Estimates, from a fitted model

For each compound: ML-estimated E_g [eV]; ML-estimated ΔH_f [eV/atom]; ML-estimated melting temperature [kelvins]; ML-estimated bulk modulus [GPa]; ML-estimated highest optical mode frequency [THz]
Bi1 Eu3 O10 Se1 Ta2 = 1.97, -2.9, 1825, 140, 21
Fe1 Se4 Yb2 (Fd-3m, no. 227) = 1.30, -1.4, 1539, 61, 6.9
Ag1 Nb1 Te4 Tl2 = 0.87, -0.31, 902, 21, 6.7
Sb2SSe1.94Te0.06 = 1.17, -0.25, 835, 31, 8.1
Lu1.99Sr0.01O2Se = 3.57, -3.5, 2345, 120, 14
Zn0.9Cd0.1Se = 2.52, -0.8, 1601, 63, 6.8
Al2 Sb4 Sr3 = 1.02, -0.8, 1382, 39, 9.0
As2 Ca2 Mg1 = 1.74, -1.2, 1597, 47, 8.8
Li2HfWO6 = 3.89, -2.8, 1717, 120, 27
Mg9Ce4Zn3P12 = 0.85, -1.0, 1591, 63, 11
Li2In2SiS5.5Se0.5 (Cc, no. 9) = 3.41, -1.0, 1184, 35, 16
CuBiTe0.75S0.25Cl2 = 1.10, -0.65, 766, 38, 9.2
Cl2 Na4 O1 = 4.33, -1.8, 966, 30, 12
Se0.88Te0.12 (P3121, no. 152) = 1.54, -0.01, 564, 17, 6.8
Bi3 P2 Rb1 S10 = 1.79, -0.51, 963, 26, 17
Zr0.96Te0.04O2 = 5.07, -3.7, 2629, 180, 23
Ba1 Er2 Mg1 O5 = 5.20, -3.6, 2173, 130, 20
Cs2Cu1.8Tl0.2SnS4 (Ibam, no. 72) = 2.01, -0.9, 1047, 26, 11
Cs2Sr0.3Ca0.7V4O12 (P4/mmm) = 2.87, -2.6, 1285, 46, 30
In11Ag2GeAs3Se15 = 1.21, -0.52, 1146, 37, 8.0
Bi2Se0.98S0.629O0.111Te1.22 = 0.34, -0.29, 900, 41, 7.7
HC1.6Ge0.4N3 = 4.57, 0.09, 603, 24, 100
Lu1.12O3Sm0.88 = 5.37, -3.9, 2504, 160, 19
Bi2 Ca1 F7 Mg1 Sb1 = 2.65, -2.7, 940, 49, 15
As2 Ba1 Eu2 = 0.83, -1.4, 1802, 41, 4.7
Sn0.8Ca0.2S = 1.20, -0.8, 1152, 43, 8.1
Ag1 Rh1 S2 = 1.09, -0.40, 1349, 90, 11
Cl2 La1 = 1.61, -2.5, 1176, 36, 7.3
Ba2 O8 P2 Zn1 (P21/c, no. 14) = 6.13, -3.0, 1565, 66, 34
Na2Hg3Te4 = 1.19, -0.45, 833, 25, 5.4
Ti0.4Te0.6O2 = 3.33, -2.0, 1133, 43, 27
BAs0.95P0.05 = 1.80, -0.19, 1975, 140, 22